Machine-learning estimates for materials that may not exist (not first-principles results)

ML-DFT (r2SCAN) gives MoCoP2 (space group Pnma) an interband ε2 (1.25 eV) of 23.1.

ML-DFT (r2SCAN) gives GaGeSe4 (space group I-42m) an interband ε2 (1.25 eV) of 1.34.

ML-DFT (r2SCAN) predicts that SrMg3GaGe3 (space group Fmmm) has an interband ε2 (1.25 eV) of 14.3.

ML-r²SCAN+rVV10 predicts that P4SiSbTe2 (space group P2/m) has an interband ε2 (1.25 eV) of 24.2.

ML-DFT (r2SCAN) predicts that Sc2GaN (space group R-3m) has an interband ε2 (1.25 eV) of 15.1.

ML-DFT (r2SCAN) predicts that MgZn2SnPd2Rh2 (space group Amm2) has an interband ε2 (1.25 eV) of 20.3.

ML-DFT (r2SCAN) predicts that CaIn4Bi5Pb3 (space group Cmcm) has an interband ε2 (1.25 eV) of 55.3.

ML-DFT (r2SCAN) predicts that MgAl9ZnGa4Au (space group P-3m1) has an interband ε2 (1.25 eV) of 57.2.

ML-DFT (r2SCAN) gives CuSnGe3Bi2 (space group Amm2) an interband ε2 (1.25 eV) of 40.8.

ML-r²SCAN+rVV10 predicts that FeCr3Se6 (space group Fdd2) has an interband ε2 (1.25 eV) of 9.1.

ML-DFT (r2SCAN) predicts that Ni2Pt2Sn3Si (space group Cm) has an interband ε2 (1.25 eV) of 27.2.

ML-DFT (r2SCAN) gives HfVIn2 (space group P4/mmm) an interband ε2 (1.25 eV) of 24.9.

ML-DFT (r2SCAN) predicts that YCu5Fe2 (space group Immm) has an interband ε2 (1.25 eV) of 34.8.

ML-DFT (r2SCAN) gives BaCa2Al2Ga2 (space group R-3m) an interband ε2 (1.25 eV) of 17.5.

ML-DFT (r2SCAN) predicts that Li6Mg2CN (space group Fm-3m) has an interband ε2 (1.25 eV) of 3.67.

ML-DFT (r2SCAN) predicts that BaPrZn3Cd2 (space group Cmcm) has an interband ε2 (1.25 eV) of 27.8.

ML-DFT (r2SCAN) gives Sc5CuZn4 (space group P4/mmm) an interband ε2 (1.25 eV) of 12.9.

ML-DFT (r2SCAN) predicts that CaLaCoTa2 (space group C2/m) has an interband ε2 (1.25 eV) of 28.6.

ML-DFT (r2SCAN) predicts that Ca3Au4Si4 (space group Fm-3m) has an interband ε2 (1.25 eV) of 17.2.

ML-DFT (r2SCAN) predicts that TiMgAg5Ga2 (space group P21/m) has an interband ε2 (1.25 eV) of 36.7.

ML-r²SCAN+rVV10 predicts that La2NiBi4 (space group P-4m2) has an interband ε2 (1.25 eV) of 14.5.

ML-DFT (r2SCAN) gives NbFe2Ge8O8 (space group P6/mmm) an interband ε2 (1.25 eV) of 9.9.

ML-DFT (r2SCAN) gives Pd5PtAg4 (space group P4/mmm) an interband ε2 (1.25 eV) of 23.3.

ML-DFT (r2SCAN) predicts that Sc2Pd2Al3 (space group C2/m) has an interband ε2 (1.25 eV) of 28.2.